Surrogate-model predictions for possibly hypothetical materials.

In$_{0.3125}$Ga$_{0.6875}$As$_{0.75}$Sb$_{0.25}$/In$_{0.125}$Al$_{0.5625}$Ga$_{0.3125}$As$_{0.375}$Sb$_{0.625}$ (substrate: AlAs(001))
functional: ML-HSE06 with spin–orbit coupling
remark: this method failed a lab check
electron barrier from In$_{0.3125}$Ga$_{0.6875}$As$_{0.75}$Sb$_{0.25}$ into In$_{0.125}$Al$_{0.5625}$Ga$_{0.3125}$As$_{0.375}$Sb$_{0.625}$: 0.43 eV

GaTlAlKTe$_{4}$ (Pmn2$_{1}$, #31)
functional: ML-hybrid DFT (HSE06)
estimated electronic band gap: 1.70 eV

In$_{0.625}$Al$_{0.25}$Ga$_{0.125}$As$_{0.4375}$Sb$_{0.5625}$/In$_{x}$Al$_{1-x}$P (x = 0.5625) (substrate: GaSb(001))
functional: ML-HSE06 with spin–orbit coupling
remark: this method failed a lab check
hole barrier from In$_{0.625}$Al$_{0.25}$Ga$_{0.125}$As$_{0.4375}$Sb$_{0.5625}$ into In$_{0.5625}$Al$_{0.4375}$P: 0.64 eV

largely disordered Be$_{3}$Pt/Al$_{2}$O$_{3}$
functional: ML-DFT (r2SCAN)
remark: a learned potential made the glass; this method failed a lab check
gate electrode EWF: 4.16 eV

AgMgInTe3 (Cm), In on Mg's site
functional: ML-r2SCAN+rVV10 with HSE06 band edges
remark: further charges may be stable
(1+/0) CTL above the VBM: 1.18 eV

amorphous Ga-Ti-O (cation ratio Ga:Ti = 90:10)
functional: ML-r2SCAN+rVV10
remark: a learned potential made the glass
ρ: 5.09 g/cm³

MgSc$_{3}$In$_{2}$Si$_{3}$Pt$_{3}$ (P$\bar{4}$m2, #115)
functional: ML-DFT (r2SCAN)
G-modulus: 55 GPa

C12H11NO3S2 (P-1)
functional: ML-DFT (r2SCAN)
remark: without LO-TO splitting
highest phonon wavenumber at q = 0 (without LO–TO splitting): 3167 cm^-1

RhPtBaO$_{6}$ (P312, #149)
functional: ML-hybrid DFT (HSE06)
estimated electronic band gap: 0.72 eV

Mo$_{3}$Tl$_{2}$O$_{12}$ (R$\bar{3}$, #148)
functional: ML-hybrid DFT (HSE06)
clamped-ion dielectric permittivity ε(∞): 3.51

Bi2Te3 (R-3m), N on Te's site
functional: ML-r2SCAN+rVV10 with HSE06 band edges
remark: further charges may be stable
(0/1−) CTL above the VBM: 0.00 eV

(1 1 2) AlGaPd$_{2}$ surface (I4/mmm, #139)
functional: ML-DFT (r2SCAN)
r²SCAN adsorption energy of CO: -0.75 eV

Mg2Zr4Cu2GeTe11S (Cm), at 300 K
functional: ML-r2SCAN+rVV10
isotopically pure lattice thermal conductivity: 1.56 W/m·K

SN$_{2}$Sn (Fm$\bar{3}$m, #225)
functional: ML-DFT (r2SCAN)
Drude plasma frequency: 3.57 eV

double-layer GaGeI
functional: ML-r2SCAN+rVV10
remark: this method failed a lab check
work of separation W$_{sep}$: 0.226 J m-2

TcZr on amorphous ZrO2
functional: ML-DFT (r2SCAN)
remark: a learned potential made the glass
unrelaxed W$_{ad}$: 3.79 J m-2

amorphous Si$_{28.3}$Sr$_{7.8}$Ta$_{2.7}$O$_{41}$N$_{20.2}$
functional: ML-hybrid DFT (HSE06)
remark: a learned potential made the glass
estimated electronic gap counting tail states: 3.92 eV

Mn$_{3}$Co$_{2}$O$_{8}$ (C2/m, #12)
functional: ML-r2SCAN+U
remark: without LO-TO splitting
highest phonon wavenumber at q = 0 (without LO–TO splitting): 690 cm^-1

amorphous Ge17Sb19Si3Te61
functional: ML-r2SCAN+D3
remark: a learned potential made the glass
form. energy: 0.03 eV atom⁻¹

amorphous Al-Ta-La-O (cation ratio Al:Ta:La = 76:14:10)
functional: ML-r2SCAN with HSE06's shift
remark: a learned potential made the glass; this method failed a lab check
estimated optical gap E$_{opt}$ from Tauc extrapolation: 5.37 eV

Zr$_{6}$CO$_{2}$ (P$\bar{3}$1m, #162)
functional: ML-DFT (r2SCAN)
G-modulus: 66 GPa

(0001) Be$_{2}$Ti$_{3}$C$_{4}$ surface (R$\bar{3}$m, #166)
functional: ML-DFT (r2SCAN)
electron work function: 3.95 eV

Cu$_{2}$SbTe$_{3}$ (C2/m, #12), pair of Cu_Sb and Sb_Cu antisite defects, charge: 0
functional: ML-DFT (r2SCAN)
formation energy of a close antisite pair: 0.82 eV

(1 1 0) UInO$_{4}$ surface (P2$_{1}$/c, #14), from the bulk band edges
functional: ML-r2SCAN+U
VBM depth below vacuum: 6.17 eV

In$_{7}$Co$_{3}$ (Im$\bar{3}$m, #229)
functional: ML-DFT (r2SCAN)
E$_{form}$: 0.08 eV atom⁻¹

crystalline CuMg on amorphous HfO2 with 7 O/nm² between them
functional: ML-DFT (r2SCAN)
remark: a learned potential made the glass; this method failed a lab check
gate electrode EWF: 3.84 eV

MnCdS$_{3}$ (R$\bar{3}$, #148)
functional: ML-r2SCAN+U
hole eff. mass: 1.08 mₑ

amorphous Sn70W24Ba6 oxide
functional: ML-r2SCAN+rVV10
remark: a learned potential made the glass
ρ: 6.44 g/cm³

4H-SiC/Nd$_{0.7}$Nb$_{0.3}$O$_{1.8}$ interface
functional: ML-r2SCAN with hybrid band edges
remark: a learned potential made the glass; this method failed a lab check; 4f levels left out
conduction band offset (barrier for electrons): -0.08 eV

Sr2Nb2O7 (Cmc21), Sr migration by the vacancy mechanism, charge: 2, path: the easiest
functional: ML-r2SCAN on a learned potential's paths
migration barrier: 2.42 eV

copper, dilute Fe dopant
functional: ML-DFT (r2SCAN)
enthalpy of solution from the pure element: 0.73 eV

Ni$_{2}$Ti$_{6}$La$_{6}$C$_{5}$O$_{9}$ (C2/m, #12)
functional: ML-hybrid DFT (HSE06)
estimated electronic band gap: 0.00 eV